ML-r2SCAN with hybrid band edges predicts that 1L MoTe2 with an a-Si0.6Ga0.4O1.8 overlayer (remark: a learned potential made the glass; this method failed a lab check) has a conduction band offset (barrier for electrons) of 0.92 eV.